Machine-learning estimates, not calculations

compound  space group  case  theory  remark  result
calcium fluoride CaF2  Fm-3m, no. 225  pair made of an interstitial H atom and a Zn substitutional on Ca  ML-estimated HSE  shallow levels aren't counted  (+1/−1) thermodynamic transition level below the conduction band edge 3.69 eV
zircon (ZrSiO4)  -  pair made of a F substitutional on O and a Cd substitutional on Zr  ML-estimated HSE  shallow levels aren't counted  acceptor ionization energy (0/−1) 0.89 eV
bixbyite In2O3  Ia-3, no. 206  pair made of a Se substitutional on O and a Cl substitutional on O  estimated HSE  -  binding energy of the complex (Fermi level at the host's own trapped hole's level, positive if bound) -1.71 eV
indium gallium zinc oxide InGaZnO4  P2/m, no. 10  pair made of a W substitutional on In and an Ag substitutional on Zn, atomically ordered alloy  ML-predicted HSE  -  binding energy of the complex (Ag_Zn^{-1} + W_In^{+1} → (Ag_Zn–W_In)^{0}, positive if bound) 0.39 eV
theta-Al2O3  -  pair made of a C substitutional on O and a C substitutional on O  ML-HSE  -  binding energy of the complex (C_O^{+1} + C_O^{+2} → (C_O–C_O)^{+3}, positive if bound) 3.87 eV
wurtzite AlN  P6_3mc, no. 186  pair made of a N interstitial and a Mn substitutional on Al  surrogate HSE  shallow levels aren't counted  (0/−1) thermodynamic transition level below the conduction band edge 2.83 eV
cubic GaAs  -  pair made of an interstitial N atom and an O substitutional on As  ML-HSE  -  binding energy of the complex (O_As^{+1} + N_i^{-1} → (O_As–N_i)^{0}, positive if bound) 1.74 eV
zircon-type HfSiO4  -  Co interstitial migration, triply positive  surrogate HSE  -  migration barrier 0.94 eV
ZB InP  -  pair made of a Ti substitutional on In and a P antisite on the In site  ML-estimated HSE  shallow levels aren't counted  (+3/+2) thermodynamic transition level above the valence band edge 0.44 eV
zinc-blende SiGe  -  pair made of a P substitutional on Ge and a K substitutional on Si, atomically ordered alloy  ML-predicted HSE  shallow levels aren't counted  (+1/0) thermodynamic transition level above the valence band edge 0.11 eV
monoclinic HfO2  -  pair made of an Y substitutional on Hf and a B substitutional on Hf  estimated HSE  -  binding energy of the complex (neutral defects, positive if bound) 1.6 eV
zinc-blende GaP  -  pair made of a W substitutional on Ga and a Cd substitutional on Ga  ML-predicted HSE  -  binding energy of the complex (Fermi energy at the conduction band edge, positive if bound) -0.22 eV
diamond-cubic Ge  Fd-3m, no. 227  pair made of an interstitial Cu atom and substitutional P  ML-predicted HSE  -  binding energy of the complex (Fermi energy at the conduction band edge, positive if bound) 0.12 eV
anatase TiO2  -  Bi interstitial migration, net charge +5  ML-predicted r²SCAN  -  migration barrier 1.97 eV
hafnium zirconium oxide HfZrO4  Pc, no. 7  pair made of an interstitial F atom and a Lu substitutional on Hf, atomically ordered alloy  ML-predicted HSE  -  binding energy of the complex (neutral defects, positive if bound) 0.84 eV
3C-SiC  -  pair made of an interstitial O atom and a Co substitutional on Si  ML-HSE  -  binding energy of the complex (Co_Si^{0} + O_i^{0} → (Co_Si–O_i)^{0}, positive if bound) 0.68 eV
diamond cubic Si  -  pair made of substitutional Co and substitutional Au  ML-HSE  -  binding energy of the complex (Fermi energy at mid-gap, positive if bound) 1.35 eV
zinc-blende AlAs  -  Ge interstitial migration, doubly positive  surrogate r²SCAN  -  migration barrier 1.35 eV
MgO  Fm-3m  Cd on Mg's site next to P on O's site  ML-estimated HSE  -  binding energy of the complex (Cd_Mg^{0} + P_O^{+1} → (Cd_Mg–P_O)^{+1}, positive if bound) 0.42 eV
beta-Si3N4  -  pair made of an interstitial Li atom and a Zr substitutional on Si  ML-predicted HSE  -  binding energy of the complex (Zr_Si^{0} + Li_i^{+1} → (Zr_Si–Li_i)^{+1}, positive if bound) 0.25 eV
zinc-blende CdTe  -  In interstitial migration, triply positive  ML-predicted r²SCAN  -  migration barrier 1.04 eV
cubic diamond (C)  -  pair made of substitutional S and substitutional Bi  ML-HSE  -  binding energy of the complex (Bi_C^{0} + S_C^{+1} → (Bi_C–S_C)^{+1}, positive if bound) 2.45 eV
zinc-blende ZnSe  -  Be interstitial migration, net charge 0  ML-r²SCAN  -  migration barrier 0.72 eV
α-quartz SiO2  P3221  Fe on Si's site next to interstitial F  surrogate HSE  shallow levels aren't counted  (−1/−2) thermodynamic transition level above the valence band edge 4.19 eV